Y₄Pt₂In₅ (P2/m) was studied in ML-r²SCAN, where its imaginary part of the interband dielectric function at 0.75 eV equals 53.
La₂Cu₂Zn (Cmmm) was studied in ML-r²SCAN, where its imaginary part of the interband dielectric function at 0.75 eV equals 60.
Within ML-r²SCAN, Y₃Ni₄In₇ (C2/m) is found to have an imaginary part of the interband dielectric function at 0.75 eV of 56.
Ti₁₆Al₃In₃Rh₂ (P4/mmm) was studied in ML-r²SCAN, where its imaginary part of the interband dielectric function at 0.75 eV equals 47.7.
Ag5Zn4Au2 (C2/m) was studied in ML-r²SCAN, where its imaginary part of the interband dielectric function at 0.75 eV equals 53.
Within ML-r²SCAN, W₂Sb (P3̄m1) is found to have an imaginary part of the interband dielectric function at 0.75 eV of 21.0.
Within ML-r²SCAN, ScNi₂CuGa₂ (Cmmm) is found to have an imaginary part of the interband dielectric function at 0.75 eV of 40.1.
Within ML-r²SCAN, Ba₂Pd₅Ge₄ (Cmce) is found to have an imaginary part of the interband dielectric function at 0.75 eV of 33.4.
Within ML-r²SCAN, Ca₂GaGe (Pmma) is found to have an imaginary part of the interband dielectric function at 0.75 eV of 9.3.
Within ML-r²SCAN, Ca₆RhAu₂ (P6̄2m) is found to have an imaginary part of the interband dielectric function at 0.75 eV of 47.5.
Within ML-r²SCAN, LuFe₂As (Cmcm) is found to have an imaginary part of the interband dielectric function at 0.75 eV of 28.3.
Within ML-r2SCAN+rVV10, La₂GaBi₄ (P4̄m2) is found to have an imaginary part of the interband dielectric function at 0.75 eV of 22.7.
Within ML-r²SCAN, Zr₆TiAl₅Fe₉Ni₁₃ (Pmmm) is found to have an imaginary part of the interband dielectric function at 0.75 eV of 50.6.
Pd₃Au₂H (Imm2) was studied in ML-r²SCAN, where its imaginary part of the interband dielectric function at 0.75 eV equals 28.7.
Ca₄La₂MgGa₂Pd₅ (P4mm) was studied in ML-r²SCAN, where its imaginary part of the interband dielectric function at 0.75 eV equals 48.0.
V₂Be₃Cr (Imma) was studied in ML-r²SCAN, where its imaginary part of the interband dielectric function at 0.75 eV equals 44.6.